| Compound | Symmetry | Case | Theory | Remark | Result |
|---|---|---|---|---|---|
| CoAl (110)/K-terminated cubic perovskite-type KMgF3 (001) | - | - | ML-r2SCAN+rVV10 with HSE06 band edges | - | electron injection barrier 5.24 eV |
| B0.49Nb0.39Si0.12O1.95 glass | - | - | ML-r2SCAN+rVV10 | a learned potential made the glass | Young's modulus 49.6 GPa |
| Ti5HgB8 | Pmmm, No. 47 | - | ML-r2SCAN meta-GGA | - | formation energy per atom -0.93 eV atom⁻¹ |
| CaTiO(PO4) | C2/c, No. 15 | - | ML-r2SCAN+U | - | electron effective mass m* 2.32 mₑ |
| Li7Zn2 | P-3m1, No. 164 | one zinc and one lithium atom with their lattice sites swapped, charge: 0 | ML-r2SCAN meta-GGA | - | formation energy of a close antisite pair 0.25 eV |
| ZrMoO4 | I4_1/a, No. 88 | - | ML-HSE06 hybrid DFT | - | static k value 32.0 |
| LaYMg3MnPt3 | Amm2, No. 38 | - | ML-r2SCAN meta-GGA | - | plasma energy 2.97 eV |
| LaAl2 (lanthanum dialuminide) | Fd-3m, No. 227 | - | ML-r2SCAN, quasi-harmonic to first order | - | αV/3 at 300 K (r2SCAN) 11.8 ppm/K |